Neural-network predictions.

With ML-DFT (r2SCAN), we obtain for Ba5GaBi3BO7 (space group P-1) a formation energy of -2.4 eV atom⁻¹.

Calculations on antimony thiophosphate (space group C222$_{1}$) with ML-hybrid DFT (HSE06) yield an estimated electronic band gap of 2.6 eV.